Calculated results with some random noise added

| compound | symmetry | system | method | remark | result |
|---|---|---|---|---|---|
| Si3N4 | - | As_int [-1], β-phase | approximate r2SCAN | - | long-range migration barrier (along [0 0 1]) 0.44 eV |
| monoclinic ZrO2 | - | interstitial Co atom, q = +2, unpaired electrons: 1 | approximate HSE06 | If the spin changes on the way, to 3 unpaired electrons, the barrier in r2SCAN could be as low as 2.90 eV; If the spin changes on the way, to 3 unpaired electrons, the barrier in HSE06 could be as low as 2.59 eV | long-range migration barrier (along [1 0 1]) 3.18 eV |
| SiC | P63mc | vacancy-mediated gallium diffusion, 4H, on Si's site, paired with a vacancy of Si, charge -1, unpaired electrons: 2 | approximate r2SCAN | - | hopping barrier for long-range diffusion (within the (0 0 1) plane) 4.96 eV |
| cubic BN | - | Fe_i carrying total charge +2 | approximate r2SCAN | At the highest saddle the closed shell isn't the lowest electronic state | activation energy for migration (in all three dimensions) 3.62 eV |